{"compound": "Mo(110)/La2SiO5(100)", "method": "ML-r2SCAN+rVV10 with HSE06 band edges", "n-type Schottky barrier height [eV]": 2.12}
{"compound": "ZrCdGa2", "space_group": "Pnma", "system": "(103) surface", "method": "ML-r2SCAN", "E_vac − E_F [eV]": 4.20}